| Compound | Symmetry | Case | Functional | Remark | Result |
|---|---|---|---|---|---|
| SmCrO₄F(102̄) | P2₁/c | - | ML-r2SCAN meta-GGA | 4f levels left out | estimated gap at face 2.81 eV |
| Be₄TeS₇ | F4̄3m | at 300 K | ML-r2SCAN meta-GGA | - | median speed (heat carriers) 3.30 km/s |
| SiSnP₆Pt₃ | P2₁/c | - | ML-HSE06 hybrid DFT | - | reflectance below the gap 0.364 |
| Zr2Te3 | C2/m | - | ML-r2SCAN meta-GGA | - | reflectance (dip in reflectance) 31.0 % |
| Sr3Be2Sn4 | C2/m | - | ML-r2SCAN meta-GGA | - | states at the Fermi level 0.243 per eV per atom |
| Mg₆AsTe₃S₂ | C2/m | - | ML-r2SCAN+rVV10 | - | interband ε2 (0.75 eV) 3.39 |
| Bi₁₄TeO₂₄ | I4/m | - | ML-r2SCAN meta-GGA | - | estimated least direct gap 2.56 eV |
| cubic BaS(100)/rutile CoF₂(100) heterojunction | - | - | ML-r2SCAN+rVV10 with HSE06 band edges | - | conduction offset (film less substrate) -0.34 eV |
| GaAlP₂ | R3m | Si substitutional on Al (SiAl), in the growth that favours it most | ML-r2SCAN with HSE06 band edges | further charges may be stable | formation energy with Fermi level at valence band top (charge -1) 3.81 eV |
| ScTiGa₂ | Fm3̄m | - | ML-r2SCAN meta-GGA | - | interband ε2 (1.5 eV) 22.4 |
| TlIn₅GaO₉F₃ | P1 | - | ML-r2SCAN+rVV10 | - | electron density of states mass 0.228 m_e |
| Cs2Dy3TlGe3Se9 | Cmcm | at 300 K | ML-r2SCAN+rVV10 | - | median lifetime (heat carriers) 8.3 ps |